| Compound | Symmetry | Case | Method | Energy of formation [eV] |
|---|---|---|---|---|
| rhombohedral SrSn9In2 intermetallic | R-3m | neutral Sr vacancy (VSr), Sr-rich growth conditions | ML-r2SCAN meta-GGA | 2.6 |
| rhombohedral iron aluminum oxide FeAl3O6 | R-3 | neutral O vacancy (VO), O-rich growth conditions | ML-r2SCAN meta-GGA | 5.2 |
| tetragonal manganese iron gallium nitride MnFe2GaN4 | I-42m | neutral N vacancy (VN), N-rich growth conditions | ML-r2SCAN meta-GGA | 1.3 |
| Sc2SnO5 | Cmcm | neutral O vacancy, O-rich | ML-r2SCAN meta-GGA | 4.5 |
| monoclinic silver titanium selenide Ag2TiSe3 | P21/c | neutral Ag vacancy (VAg), Ag-rich growth conditions | ML-r2SCAN meta-GGA | 0.3 |
| La2PtPd | P21/m | neutral Pt vacancy, Pt-rich | ML-r2SCAN meta-GGA | 2.8 |
| Zr5MoHf6 | C2/m | neutral Zr vacancy, Zr-rich | ML-r2SCAN meta-GGA | 2.2 |
| tetragonal calcium nickel arsenide CaNi2As2 | I4/mmm | neutral As vacancy (VAs), As-rich growth conditions | ML-r2SCAN meta-GGA | 2.2 |
| tetragonal Mn4GeBi | P4/nmm | neutral Mn vacancy (VMn), Mn-rich growth conditions | ML-r2SCAN meta-GGA | 0.4 |
| orthorhombic Sc3Cu2Ga9 intermetallic | Immm | neutral Sc vacancy (VSc), Sc-rich growth conditions | ML-r2SCAN meta-GGA | 2.1 |
| RhCu9Al8 | P-3m1 | neutral Rh vacancy, Rh-rich | ML-r2SCAN meta-GGA | 2.5 |
| monoclinic barium titanium nitride Ba5Ti2N6 | C2/c | neutral N vacancy (VN), N-rich growth conditions | ML-r2SCAN meta-GGA | 3.2 |